# A fitted model's guesses for known or invented materials

compound & space group & case & functional & remark & result \\
\hline
Cu2CdGeS4 & Pmn21 & Fe on Cu's site & ML-r2SCAN with HSE06 band edges & further charges may be stable & charge-state transition level (0/+1) referenced to the VBM 1.27 eV \\
glassy TiO$_2$-HfO$_2$-Nb$_2$O$_5$ (19.6 mol% HfO$_2$ and 8.7 mol% Nb$_2$O$_5$, balance TiO$_2$) & - & - & ML-r2SCAN+rVV10 & a learned potential made the glass & Young modulus 120 GPa \\
Fm-3m CaS(100) on P6/mmm HfB2(11-20) & - & - & ML-r2SCAN+rVV10 & this method failed a lab check & work of separation (WoS) 1.39 J m-2 \\
β-Al$_{0.25}$In$_{0.25}$Ga$_{1.5}$O$_3$/β-Ga$_{1.5}$Al$_{0.5}$O$_3$ heterojunction on a (001) β-Al$_{0.5}$In$_{0.25}$Ga$_{1.25}$O$_3$ substrate & - & - & an ML model of a dielectric-dependent hybrid with spin–orbit coupling & this method failed a lab check & valence-band edge of β-Al$_{0.25}$In$_{0.25}$Ga$_{1.5}$O$_3$ above that of β-Al$_{0.5}$Ga$_{1.5}$O$_3$ -0.03 eV \\
HfNiPdIn & F-43m, cubic & - & ML-r²SCAN & - & formation energy -0.55 eV per atom \\
Sm$_2$FeMnO$_6$ & P2$_1$/c, monoclinic & - & ML-r2SCAN+U and HSE06 & - & ion-clamped dielectric constant 5.17 \\
TiN (100)/single-layer MoSSe (S side down) contact & - & - & ML-r2SCAN+rVV10 & - & unrelaxed separation energy per unit area 0.82 J m-2 \\
Y$_3$Mn$_4$Sn$_4$ & I-43m, cubic & - & ML-r²SCAN & - & estimated energy gap 0.00 eV \\